Machine-learning estimates, not calculations

wurtzite-structured GaN(11−20) covered by Mg(0001) by estimated r2SCAN+rVV10 (remark: this method failed its lab check) -> work of separation (WoS) 1.5 J/m^2
CsCl-type HoHg(100)/tetragonal NbP(001) junction by estimated r2SCAN+rVV10 -> work of interfacial separation 3.46 J/m^2